- TiLi2B6 (R-3m): ML-r2SCAN+rVV10 G 107 GPa
- SrZn2As2Ru2Au11 (P3m1): ML-r²SCAN G 26.0 GPa
- Hf₂CdO₅ (Cc): ML-r²SCAN G 70 GPa
- Ag₂Rh₃Zr₂ (R3m): ML-r²SCAN G 52 GPa
- Cu₂RhHf (I4/mmm): ML-r2SCAN+rVV10 G 63 GPa
- In2SnSe (R-3m): ML-r²SCAN G 18.8 GPa
- Zr4Sc4Zn4CoCu3 (P4/nmm): ML-r²SCAN G 47.0 GPa
- Sn₅V₂Y₅Se₈ (Pmmn): ML-r2SCAN+rVV10 G 44.6 GPa